According to ML-r2SCAN+rVV10, PmCd2Te in Cmcm (remark: 4f levels left out) has an estimated bandgap of 0.0 eV.
At the ML-HSE06+D3 level, LaErBr in R-3m (remark: 4f levels left out) shows an estimated bandgap of 0.0 eV.
At the ML-HSE06+SOC level, the InAs0.9375Sb0.0625–Al0.9375Ga0.0625As0.0625Sb0.9375 heterointerface, strained to InAs (110) (remark: this method failed a lab check) shows an electron barrier from InAs0.9375Sb0.0625 into Al0.9375Ga0.0625As0.0625Sb0.9375 of 1.3 eV.
At the ML-r²SCAN level, a neutral indium vacancy in InCaSi4N7 in P63mc (in the indium-rich limit) shows a defect formation enthalpy ΔHf of 6.7 eV.
According to ML-HSE, aluminum silicon oxynitride glass (Si/(Al+Si) = 0.35, N/(N+O) = 0.32) (remark: a learned potential made the glass) has an estimated electronic band gap taking tail states into account of 4.3 eV.
At the ML-r²SCAN level, OsMn3Si4(211) in Im-3m shows a surface energy γ of 1.6 J m⁻².
According to ML-RPBE, InMg3N(100) in Pm-3m has a RPBE adsorption energy of H of -0.3 eV.
According to ML-r²SCAN, InZrRh2 in Fm-3m has a ΔHf of -0.8 eV atom⁻¹.
According to ML-HSE, CaMnS2O6(100) in P21/c (from the bulk band edges) has a valence band maximum below the vacuum level of 7.7 eV.
According to ML-r2SCAN+rVV10, In3As5O12 in I-43m has a shear modulus G of 41 GPa.
According to an ML model of a learned potential, Ge0.08Si0.16As0.33S0.43 glass has a mass density (ρ) of 2.8 g/cm³.
According to ML-r²SCAN, CoGa on Ge(001) has an interfacial energy σ of 0.9 J m⁻².